Estimates, from a fitted model

For each compound: ML-estimated band-gap energy [electron-volts]; ML-estimated elastic modulus E [GPa]
Na0.95Cl0.05MnAs, 1.00 56
Ba$_{0.3}$Sr$_{1.7}$CuWO$_{6}$, 2.45 152
KNd$_{0.97}$La$_{0.03}$S$_{2}$, 3.60 66
InSb0.67As0.33, 0.11 60
Zn$_{0.01}$Sr$_{0.99}$Se, 3.95 71
MgCr2Se4, 1.41 71
Cs$_{2}$RbSn$_{2}$Br$_{7}$, 2.20 18.2
NaGa$_{5}$S$_{6}$, 2.83 54
AgSb$_{0.05}$Y$_{0.95}$SiS$_{4}$, 2.96 61
Dy$_{4}$GaBiS$_{9}$, 2.01 82
SnHg$_{2}$S$_{4}$, 1.91 42.0
ordered BeTe$_{0.75}$S$_{0.25}$, 2.88 111
HfTaN$_{3}$, 1.70 364
BiOsSe, 0.29 185
Rb$_{2}$CuBiTe$_{3}$, 0.75 25.9
NiTaAlO$_{5}$, 3.65 245
Cs$_{9}$Bi$_{13}$S$_{24}$, 1.31 35.1
Ag$_{2}$HgGeS$_{4}$, 1.82 46.1
V$_{0.97}$P$_{0.03}$HO$_{3}$ (C2/c), 2.81 49.8
RbGa$_{2}$AgSe$_{4}$, 1.87 36.4
RbInAs$_{2}$O$_{7}$, 4.08 77
RbEuCl$_{3}$, 3.05 27.0
Fe(CO)2, 2.76 58
Ho2Cu0.92Pd0.08B8O16, 3.58 175